| Formula | Method | Remark | Electron injection barrier [eV] |
|---|---|---|---|
| diamond (110) contacted by YNi<sub>5</sub> | ML-r²SCAN with HSE06 band edges | this method failed a lab check | 4.15 |
| AlGaN<sub>2</sub> (000-1) contacted by VNi<sub>2</sub> | ML-r²SCAN with HSE06 band edges | this method failed a lab check | 1.76 |
| SiGe (110) contacted by Hf<sub>3</sub>Rh<sub>5</sub> | ML-r²SCAN with HSE06 band edges | this method failed a lab check | 0.70 |
| Si (111) contacted by Lu, with Sb segregation | ML-r²SCAN with HSE06 band edges | this method failed a lab check | 0.22 |
| Si (111) contacted by Zr<sub>2</sub>Pd | ML-r²SCAN with HSE06 band edges | this method failed a lab check | 0.30 |
| GaN (0001) contacted by VZn<sub>3</sub> | ML-r²SCAN with HSE06 band edges | this method failed a lab check | 0.88 |
| ZnTe (110) contacted by AuCu<sub>3</sub> | ML-r²SCAN with HSE06 band edges | this method failed a lab check | 1.14 |
| TaIr on ZnO(10-10) | ML-r²SCAN with HSE06 band edges | this method failed a lab check | -0.19 |
| CdSe (0001) contacted by WB | ML-r²SCAN with HSE06 band edges | this method failed a lab check | -0.28 |
| Si (110) contacted by ZrW<sub>2</sub>, with C segregation | ML-r²SCAN with HSE06 band edges | this method failed a lab check | 0.40 |
| InP (110) contacted by Ag<sub>3</sub>In | ML-r²SCAN with HSE06 band edges | this method failed a lab check | 0.47 |
| SiGe (110) contacted by Ir<sub>2</sub>Si | ML-r²SCAN with HSE06 band edges | this method failed a lab check | 0.81 |
| InAlAs<sub>2</sub> (001) contacted by Pt<sub>2</sub>Ge | ML-r²SCAN with HSE06 band edges | this method failed a lab check | 0.65 |
| α-Ga<sub>2</sub>O<sub>3</sub> (0001) contacted by PtZn | ML-r²SCAN with HSE06 band edges | this method failed a lab check | 1.32 |
| Si (100) contacted by MgIr<sub>2</sub>, with W segregation | ML-r²SCAN with HSE06 band edges | this method failed a lab check | 0.60 |
| O-terminated diamond (111) contacted by Er<sub>3</sub>Si<sub>5</sub> | ML-r²SCAN with HSE06 band edges | this method failed a lab check; 4f levels left out | 3.35 |
| MoNi4 on F-terminated diamond(001) | ML-r²SCAN with HSE06 band edges | this method failed a lab check | 1.33 |
| 6H-SiC (000-1) contacted by RhSi | ML-r²SCAN with HSE06 band edges | this method failed a lab check | 1.25 |
| Ga<sub>2</sub>AsP (110) contacted by PtCoO<sub>2</sub> | ML-r²SCAN with HSE06 band edges | this method failed a lab check | 0.92 |
| Pd2As on Ge(001) | ML-r²SCAN with HSE06 band edges | this method failed a lab check | 0.64 |
| CdSe (0001) contacted by Ti<sub>4</sub>P<sub>3</sub> | ML-r²SCAN with HSE06 band edges | this method failed a lab check | -0.44 |
| PtSn4 on ZnO(0001) | ML-r²SCAN with HSE06 band edges | this method failed a lab check | -0.13 |
| Si (110) contacted by V<sub>3</sub>Ge, with Y segregation | ML-r²SCAN with HSE06 band edges | this method failed a lab check | 0.28 |
| CdS (10-10) contacted by Fe<sub>3</sub>Si | ML-r²SCAN with HSE06 band edges | this method failed a lab check | 0.17 |